Surrogate-model predictions

Formula; Method; Remark; Work of separation [J/m²]
Al3Sc(111) on NbSi2(0001) (C40 structure); estimated r²SCAN+rVV10; this method has passed no lab check, and failed one on pairs that react; 3.2
P4/nmm TaMoN(001) on P3121 BaZnO2(01-12); estimated r²SCAN+rVV10; this method failed a lab check: work of separation; 1.5
Pm-3m TiRu(110) on Pna21 CdP2(100); estimated r²SCAN+rVV10; this method failed a lab check: work of separation; 2.2